Surrogate-model predictions (not first-principles results)

Crystal, Space group, System, Theory, Remark, Result
cubic LaN (100)/tetragonal Bi₂O₂Se (103) interface, -, -, ML-r2SCAN+rVV10, this method failed a lab check, work of separation 1.13 J/m²
Ba₄Sr₁₂ScSbS₁₆, P-1, "neutral vacant S site, S-rich conditions", ML-r2SCAN+rVV10, -, formation energy 5.29 eV
monolayer MoSe2 on TaS2, -, -, ML-r2SCAN+rVV10 with HSE06 band edges, this method failed a lab check, electron barrier 1.77 eV
Na4CrO5, P-1, -, ML-G0W0 with spin-orbit coupling, -, estimated band gap 3.41 eV
amorphous Si54Mg46 oxynitride with 38% N, -, -, ML-r²SCAN, a learned potential made the glass, estimated gap with tail states 3.20 eV
Rb₅NpO₅, C2/m, -, ML-HSE, -, estimated band gap 2.18 eV
amorphous Si₀.₆₃Al₀.₂₅P₀.₁₂O₁.₉₄, -, -, ML-r2SCAN with HSE06's shift, a learned potential made the glass; this method failed a lab check, estimated Tauc gap 7.06 eV
AgNbO₃/YAlO₃ heterojunction on a (001) CaSnS₃ substrate, -, -, an ML model of a dielectric-dependent hybrid + spin-orbit coupling, this method failed a lab check, electron barrier from the first layer into the second 3.78 eV
MnZr₃Se₆, R-3, -, ML-r²SCAN, -, formation energy -1.45 eV/atom
CsScVI6, P312, -, ML-HSE, -, estimated band gap 2.97 eV
Sr6Mg7H26, Immm, -, ML-r²SCAN, -, bulk modulus 46.1 GPa
β-Co (111)/orthorhombic Ag₃PS₄ (100) interface, -, -, ML-r2SCAN+rVV10, this method failed a lab check, work of separation 1.75 J/m²
LaY₂Ir₃, P-6m2, -, ML-r²SCAN, -, resistivity at 300 K 28.1 μΩ cm
CoZnF5, Immm, "(100) surface, from the bulk band edges", ML-r2SCAN+U, -, ionization potential 8.90 eV
TiAg₂SnAsPS₂, P-1, -, ML-r²SCAN, -, formation energy -0.46 eV/atom
(100) V₄AlC₄ surface, I4/m, -, ML-r²SCAN, -, surface energy 1.99 J/m2